Ra2PrInSe5 in Cmc21 | ML-HSE06 (remark: 4f levels left out) | predicted bandgap energy: 1.90 eV
Zn3GeO4 in P212121 | ML-HSE06 | predicted bandgap energy: 2.96 eV
ThTi6N2 in P-421m | ML-HSE06 | predicted bandgap energy: 0.00 eV
LiBaLaS3 in Pnma | ML-HSE06 | predicted bandgap energy: 2.80 eV
Be2GeB2O7 in Imm2 | ML-HSE06 | predicted bandgap energy: 6.11 eV
KTlMgF4 in I4mm | ML-DD-r²SCANH with spin-orbit coupling | predicted bandgap energy: 6.85 eV
Dy3FeZnS7 in P63 | ML-HSE06 (remark: 4f levels left out) | predicted bandgap energy: 2.00 eV
Cs9KRb2Br8Cl4 in P-1 | ML-HSE06 | predicted bandgap energy: 5.56 eV